crystal & symmetry & case & theory & remark & result \\
\hline
ML WS$_{2}$ channel with an a-Sc$_{0.6}$Y$_{0.4}$O$_{1.5}$ dielectric & - & - & ML-r²SCAN with hybrid band edges & a learned potential made the glass; this method failed a lab check & band offset CBM(insulator) − CBM(semiconductor) 2.9 eV \\
CsRbCa2P2 & P4mm & - & ML-r2SCAN & - & ε$_{∞}$ 5.1 \\
lithium rhenate(VII) (LiReO$_{4}$) & P$\bar{1}$ & (Re_Li + Li_Re) defect complex, charge: 0 & ML-r2SCAN & - & formation energy of a close antisite pair 5.4 eV \\
Dy (10$\bar{1}$0) contact to La$_{4}$Ti$_{3}$O$_{12}$ (0001) & - & - & ML-r²SCAN+rVV10 with HSE06 band edges & this method failed a lab check; 4f levels left out & n-SBH 0.4 eV \\